# Learned estimates of DFT results for known or invented materials (not simulated directly)

[ML-DFT-r2SCAN] MgBe3S4 (P-43m, #215): bulk modulus = 85 GPa
[ML-r²SCAN+rVV10] amorphous As33Sb23Se44 (remark: a learned potential made the glass): energy of formation ΔE_f = -0.05 eV/atom
[ML-r²SCAN+rVV10] rhombohedral RbSmSe2(11-20)/hexagonal CdS(10-10) (remark: this method failed a lab check): separation work = 0.63 J/m2
[ML-DFT-r2SCAN] Ba3Sc2CuIr3Pd2Rh (P4mm, #99): bulk modulus = 72 GPa
[an ML model of a dielectric-dependent hybrid+SOC] β-Al0.75In0.5Ga0.75O3/β-Ga1.5Al0.5O3 heterojunction, coherently strained to (−201)-oriented β-Al0.5Ga1.5O3 (remark: this method failed a lab check): valence band discontinuity ΔE_v (positive if higher in β-Al0.75In0.5Ga0.75O3) = 0.38 eV
[an ML model of a learned potential] amorphous Y0.53Si0.47OxNy (N/(N+O) = 0.17): dens. = 4.11 g/cm³
[ML-DFT-r2SCAN] TiZn2/InP(110) Schottky contact: interfacial energy = 0.38 J/m2
[ML-r²SCAN+rVV10] amorphous C79P6Si15 (2.548 g/cm3) (remark: a learned potential made the glass): energy of formation ΔE_f = 0.53 eV/atom
[ML-DFT-r2SCAN] La2MgCu4Au3 (P-4m2, #115): free-carrier plasma frequency = 4.33 eV
[ML-DFT-r2SCAN] TiPt8/Ge(110) Schottky contact: interfacial energy = -0.40 J/m2
[ML-DFT-r2SCAN] LaPdCuZn (R3m): elastic shear modulus = 27.1 GPa
[ML-r²SCAN+rVV10] Na2MgSnTe4 (I-42m, #121): hole effective mass = 0.73 m0
[ML-r²SCAN with HSE06 band edges] BaAs2Se4 (Cc, #9), Ba self-interstitial (Ba_i) (remark: further charges may be stable): acceptor ionization energy (0/−) = 1.53 eV
[ML-DFT-HSE06] CsNaTlAuSe3 (C2/c): estimated energy band gap = 1.96 eV
[ML-r²SCAN+rVV10] tetragonal GeO2(110)/orthorhombic GeAsSe(001) (remark: this method failed a lab check): separation work = 0.31 J/m2
[ML-r²SCAN+rVV10] amorphous As34S15Se51 (remark: a learned potential made the glass): dens. = 4.09 g/cm³
[ML-DFT-r2SCAN] Y dissolved in Ru at 800 K: free energy of grain boundary segregation = -1.09 eV
[ML-DFT-r2SCAN] InY2RuO6 (P2_1/c, #14), (011) surface: valence band maximum below the vacuum level = 3.91 eV
[ML-DFT-r2SCAN] amorphous SiO2–HfO2 dielectric stack whose Ga–Ho–O interlayer contains 10.9×10¹⁴ cations per square centimetre (50% Ga and 50% Ho) (remark: a learned potential made the glass; this method failed a lab check; the HfO2 is largely crystalline): ΔV_th = -0.146 V
[an ML model of the study of a defect (r²SCAN+rVV10, against HSE06's band edges)] In5GeAs3Te (P1, #1), H in an interstitial position (H_i) (remark: further charges may be stable): defect formation energy (DFE) with E_F at the center of the band gap, under defect-favoring growth conditions = 1.23 eV
[ML-DFT-r2SCAN] SrPdP (I4_1md, #109): estimated energy band gap = 0.00 eV
[ML-DFT-r2SCAN] CaAs3O9 (Pnma, #62) (remark: without LO-TO splitting): highest phonon wavenumber at q = 0 (without LO–TO splitting) = 897 1/cm
[ML-r²SCAN+U] Mg14NiFeO16 (Pmmm, #47) (remark: without LO-TO splitting): highest phonon wavenumber at q = 0 (without LO–TO splitting) = 628 1/cm
[ML-DFT-PBEsol] Hf5Ti4N10 (P2/m, #10): bulk modulus = 259 GPa